According to ML-r²SCAN with HSE06 band edges, the point defect v_Ge in magnesium metagermanate (MgGeO3) in C2/c (remark: further charges may be stable) has a (+/0) level relative to the valence band maximum of 1.1 eV.

According to ML-r²SCAN with HSE06 band edges, the point defect F_O in strontium scandate (SrSc2O4) in Pnma (remark: further charges may be stable) has a (+/0) level relative to the valence band maximum of 5.0 eV.

According to ML-r²SCAN with HSE06 band edges, the point defect Sr_i in Sr2PO3N in Pnma (remark: further charges may be stable) has a (+/0) level relative to the valence band maximum of 4.5 eV.

At the ML-r²SCAN+rVV10 with HSE06 band edges level, Tm on Cd's site in HgCd2Te2Se in Cmc21 (remark: further charges may be stable; 4f levels left out) shows a (+/0) level relative to the valence band maximum of 1.0 eV.

At the ML-hybrid DFT (HSE06) level, O vacancy in AgCuB2O4 in P-6m2 (remark: further charges may be stable) shows a (+/0) level relative to the valence band maximum of 0.6 eV.

According to ML-hybrid DFT (HSE06), Nd on Zn's site in ZnSnN2 in I-42d (remark: further charges may be stable; 4f levels left out) has a (+/0) level relative to the valence band maximum of 1.1 eV.

According to ML-r²SCAN with HSE06 band edges, the point defect Zr_Tl in TlMoO4F in P21/c (remark: further charges may be stable) has a (+/0) level relative to the valence band maximum of 3.2 eV.

According to ML-hybrid DFT (HSE06), the point defect O_P in yttrium pentaphosphide (YP5) in P21/m (remark: further charges may be stable) has a (+/0) level relative to the valence band maximum of 0.6 eV.